| compound | symmetry | case | theory | result |
|---|---|---|---|---|
| EuSi2 in contact with BeTe (001) | - | - | ML-DFT (r2SCAN) | energy per unit interface area -0.35 J/m² |
| Cd1 K6 P2 Te1 | P-1, no. 2 | (011)-oriented surface | ML-r2SCAN+rVV10 | VBM depth below vacuum 2.35 eV |
| Ba4 F12 Pd1 Sb1 | Cmce, no. 64 | - | ML-DFT (r2SCAN) | ε(0) 10.6 |
| HfGa2O5 | P21/c | - | ML-r2SCANh | high-frequency relative permittivity 3.76 |
| As3 Ca6 Sb1 | Cmc2_1, no. 36 | - | ML-r2SCAN+rVV10 | average electron effective mass 0.54 m_e |
| Bi1 Cl1 Mo1 O4 | C2/m, no. 12 | - | ML-DFT (r2SCAN) | hole effective mass 1.88 m_e |
| Sc12Co35AlB24 | Cmmm | - | ML-DFT (r2SCAN) | enthalpy of formation -0.49 eV/atom |
| Cd1 F48 Ir7 Mg8 | R-3, no. 148 | - | ML-DFT (r2SCAN) | enthalpy of formation -2.51 eV/atom |